Estimated by a model fitted to DFT

We ran surrogate HSE06 on Cd on Zr's site next to interstitial O in monoclinic ZrO2 and found that its binding energy associated with Cd_Zr(-2) + O_i(-2) → Cd_Zr–O_i(-4) is -0.45 eV.
We ran ML-r2SCAN on S(i)(-2) in SiC (3C) and found that its hopping barrier for long-range diffusion is 1.81 eV.
When Zr on the Hf sublattice and substitutional Si on the O site on neighbouring sites in monoclinic HfO2 (P21/c) is calculated with ML-predicted HSE06, the pair binding energy at total charge +4 is 0.17 eV.